Surrogate-model predictions

[ML-predicted r2SCAN+rVV10] P63/mmc Dy(10-11) on Pm-3m CoAl(110): separation work = 3.17 J/m²
[ML-predicted r2SCAN+rVV10] rhombohedral CaSnO3(10-14)/hexagonal WS2(0001) junction: separation work = 0.38 J/m²
[ML-predicted r2SCAN+rVV10] Fm-3m CaF2(110) on I4/m Ga2Te5(101): separation work = 0.52 J/m²
[ML-predicted r2SCAN+rVV10] tetragonal TiAl(110)/hexagonal Tc(0001) junction: separation work = 4.41 J/m²
[ML-predicted r2SCAN+rVV10] hexagonal YSi2(10-10)/orthorhombic YSi(001) junction: separation work = 1.84 J/m²
[ML-predicted r2SCAN+rVV10] tetragonal TiAl(101)/monoclinic ScNbO4(110) junction (remark: this method failed a lab check: work of separation): separation work = 1.6 J/m²
[ML-predicted r2SCAN+rVV10] cubic ScNi2(111)/cubic CuS2(100) junction: separation work = 4.74 J/m²
[ML-predicted r2SCAN+rVV10] tetragonal TiSb2(112)/monoclinic Ta2O5(100) junction (remark: this method failed a lab check: work of separation): separation work = 1.24 J/m²
[ML-predicted r2SCAN+rVV10] tetragonal WB(001)/orthorhombic Ba2In2O5(100) junction (remark: this method failed a lab check: work of separation): separation work = 2.25 J/m²
[ML-predicted r2SCAN+rVV10] tetragonal V8N(100)/cubic ZnTe(100) junction (remark: this method failed a lab check: work of separation): separation work = 2.27 J/m²
[ML-predicted r2SCAN+rVV10] Pnma TcP3(100) on I41/a CaMoO4(101): separation work = 0.5 J/m²
[ML-predicted r2SCAN+rVV10] cubic ThGe(100)/hexagonal Na3As(0001) junction (remark: this method failed a lab check: work of separation): separation work = 0.67 J/m²
[ML-predicted r2SCAN+rVV10] cubic Cu(100)/hexagonal TaB2(10-11) junction: separation work = 2.89 J/m²
[ML-predicted r2SCAN+rVV10] cubic InSb(100)/cubic CsH(110) junction: separation work = 0.67 J/m²
[ML-predicted r2SCAN+rVV10] Cmcm TaB(010) on P63/mmc Er(0001): separation work = 4.14 J/m²
[ML-predicted r2SCAN+rVV10] cubic NdSb(100)/cubic Ho2O3(100) junction (remark: this method failed a lab check: work of separation): separation work = 1.09 J/m²
[ML-predicted r2SCAN+rVV10] Ga(010) on TiSi2(111) (C49 structure) (remark: this method has passed no lab check, and failed one on pairs that react): ideal work of separation (W_sep) = 1.79 J/m²
[ML-predicted r2SCAN+rVV10] Fm-3m YSb(100) on Fm-3m Xe(111) (remark: this method failed a lab check: work of separation): separation work = 0.17 J/m²
[ML-predicted r2SCAN+rVV10] orthorhombic Si2CN4(100)/cubic Cu2O(110) junction: separation work = 1 J/m²
[ML-predicted r2SCAN+rVV10] film of Ru(0001) on Co2Si-structured Ni2Si(101) (remark: this method has passed no lab check, and failed one on pairs that react): ideal work of separation (W_sep) = 4.78 J/m²
[ML-predicted r2SCAN+rVV10] tetragonal WB(112)/tetragonal OsAl2(001) junction (remark: this method failed a lab check: work of separation): separation work = 3.7 J/m²
[ML-predicted r2SCAN+rVV10] hexagonal TaGe2(0001)/cubic Au(111) junction: separation work = 2.46 J/m²
[ML-predicted r2SCAN+rVV10] I4/mmm Hf3Te2(001) on P-6m2 TaN(10-11): separation work = 1.67 J/m²
[ML-predicted r2SCAN+rVV10] I4/mcm CuAl2(110) on Pm-3m ScAl3(110): separation work = 2.69 J/m²